Surrogate-model predictions for known or invented materials (not simulated directly):

Calculations on the cubic sodium bromide (110)/tetragonal zinc tin arsenide (110) interface with ML-r2SCAN+rVV10 (remark: this method failed a lab check) yield a work of separation (WoS) of 0.57 J m-2.
With ML-DFT (r2SCAN), we obtain for Ba2Gd3BO8 (P21/m) a r2SCAN electronic dielectric constant of 4.01.
With ML-r2SCAN+rVV10, we obtain for the tetragonal tin monoxide (001)/tetragonal magnesium fluoride (100) interface (remark: this method failed a lab check) a work of separation (WoS) of 0.22 J m-2.
With ML-DFT (r2SCAN), we obtain for the (100) facet of orthorhombic Rb2LaF5 (Pnma, no. 62) a specific surface energy of 0.34 J m-2.
With ML-r2SCAN and HSE06, we obtain for MgMoSeO6 (P-31c) an electronic dielectric constant of 5.09.
With ML-r2SCAN+rVV10 with HSE06 band edges, we obtain for the rhodium(100)/1L-MoSe2 contact (remark: this method failed a lab check) a barrier height Φ_Bn of 0.90 eV.
Calculations on the In0.4375Al0.5625As/In0.25Al0.125Ga0.625As0.125Sb0.875 heterojunction, coherently strained to (001)-oriented GaSb with ML-HSE06+SOC (remark: this method failed a lab check) yield a VBO (In0.4375Al0.5625As − In0.25Al0.125Ga0.625As0.125Sb0.875) of -0.66 eV.
Calculations on a scandium arsenide/CdZnTe2(001) Schottky contact with ML-DFT (r2SCAN) yield a specific interfacial energy of 0.44 J m-2.